oxygen in tungsten at 500 K was studied in ML-DFT-r2SCAN, where its free energy of grain boundary segregation equals -3.16 eV.